Machine-learning estimates, not calculations

## β-Ga2O3, B_Ga-Li_Ga pair
ML-estimated HSE06 results
reaction energy gain for B_Ga(0) + Li_Ga(0) → B_Ga–Li_Ga(0): 0.6 eV

## crystalline InGaZnO4, with Ga and Zn ordered in rows, Al_In-Sn_In pair
ML-predicted HSE06 results
binding energy associated with Al_In(0) + Sn_In(+1) → Al_In–Sn_In(+1): -0.05 eV

## HfO2 (Pca21), Si_Hf substitutional defect and the N interstitial side by side
surrogate HSE06 results
binding energy (positive if they attract) (Fermi level at the conduction band's bottom): 0.57 eV

## 4H-SiC (P63mc), fluorine at an interstitial site next to vanadium at an interstitial site
ML-predicted HSE06 results
binding energy Eb (energy released on pairing) for F_i′ + vanadium_i^{••} → (F_i–vanadium_i)^{•}: 1.65 eV

## zinc-blende GaAs, sulfur at an arsenic site beside hafnium in place of one gallium atom
ML-estimated HSE06 results
binding energy for Hf_Ga(+1) + S_As(+1) → Hf_Ga–S_As(+2): -0.32 eV

## corundum (Al2O3), first-neighbour pair formed by one Mn atom in an interstitial position and Si on the Al sublattice
ML-predicted HSE06 results
binding energy (positive if they attract) (Si_Al(+1) + Mn_i(+2) → Si_Al–Mn_i(+3)): -0.67 eV

## diamond, complex of an extra, interstitial C atom and an extra, interstitial Cu atom
surrogate HSE06 results
charge-conserving binding energy for C_i(0) + Cu_i(0) → C_i–Cu_i(0): 3.78 eV

## Ge-I, B_Ge-C_i complex
estimated HSE06 results
binding energy (attraction positive) for B_Ge(-1) + C_i(0) → B_Ge–C_i(-1): 0.95 eV

## wurtzite GaN, complex of a Cl_N substitution and a Sr_Ga substitution
ML-estimated HSE06 results
E_B (neutral): 3.52 eV

## 2H-WSe2 (P63/mmc), interstitial Fe adjacent to a single Nb atom replacing W
surrogate HSE06 results
pair binding energy at total charge 0: 0.46 eV

## wurtzite AlN, manganese in place of one aluminum atom next to a manganese interstitial
ML-predicted HSE06 results
binding energy (positive if they attract) (Mn_Al(-1) + Mn_i(0) → Mn_Al–Mn_i(-1)): 0.81 eV

## α-quartz SiO2, Zn_Si-N_i complex
surrogate HSE06 results
fixed-charge binding energy (q = 0): 3.16 eV